Task: estimate the ML-r²SCAN result for MgSm3Te4 (I4/mmm, No. 139) (remark: 4f moments left out).
Answer: magnetization M 0.000 μB/atom